Surrogate-model predictions for possibly hypothetical materials.

BaLa2Se2F4 (I4/mmm) by ML-r2SCAN => mh* 0.81 m_0
C13H20ClNSe2 (P-1) by ML-r2SCAN+rVV10 => E_f -0.12 eV atom⁻¹
Sc2Te(101) surface (I4/mmm, tetragonal) by ML-r2SCAN+rVV10 => surface energy per unit area 1.13 J/m²
MnO6PuSr (P-1, triclinic) by ML-r2SCAN => estimated bandgap energy 1.18 eV
Ag12Cd6O24SbTa3Zn2 (R3, rhombohedral) by ML-r2SCAN => high-frequency dielectric constant ε∞ (r2SCAN) 5.57
melt-quenched amorphous Si27Se42Te31 by an ML model of a learned potential => mass density (ρ) 3.74 g/cm3
Al2Bi5Mg6O7 (P4/mmm, tetragonal) by ML-r2SCAN+rVV10 => estimated bandgap energy 0.00 eV
Al2O2Se (P63/mmc, hexagonal), temperature: 300 by ML-r2SCAN+rVV10 => κL (avg., isotopically pure, 300 K, r2SCAN-BTE) 19.7 W/m·K
VP/ZnS (001) metal-semiconductor junction by ML-r2SCAN with HSE06 band edges (remark: this method failed a lab check) => Ec − EF at the interface 1.35 eV
Ga6Pd4Th (P-6m2, hexagonal) by ML-r2SCAN => compression modulus 130 GPa
junction between β-Al0.5In0.25Ga1.25O3 and β-Al0.75In0.25GaO3, coherently strained to (010)-oriented β-Ga2O3 by an ML model of a dielectric-dependent hybrid+SOC (remark: this method failed a lab check) => conduction band discontinuity ΔEc (positive if higher in β-Al0.75In0.25GaO3) 0.29 eV
Ge15Se8TaTe8 (P1, triclinic) by ML-r2SCAN => CBM effective mass 0.55 m_0
O5SnZn3 (Pmma, orthorhombic) by ML-r2SCAN+rVV10 (remark: without LO-TO splitting) => highest Γ-point phonon frequency 683 cm-1
Cs2FFeI5Pb (Cm, monoclinic), T = 300 K by ML-r2SCAN+U => lattice thermal conductivity κl in the absence of isotopic disorder 0.32 W/m·K
monolayer MoS2 on Ti(0001) by ML-r2SCAN+rVV10 => unrelaxed work of adhesion 2.98 J/m²
CoGe2O6Zn (C2/c, monoclinic) by ML-r2SCAN+U (remark: without LO-TO splitting) => highest Γ-point phonon frequency 846 cm-1